Predictions of a model fitted to DFT for known or invented materials (not first-principles results)

Cs3LiAg2P4O13 (P-3), at 300 K; ML-r2SCAN+U; phonon thermal conductivity of the isotopically pure crystal: 0.69 W/(m K)
Mn2P5W4O24 (P1), neutral W vacancy, W-rich; ML-r2SCAN+U; formation energy E_f: 4.64 eV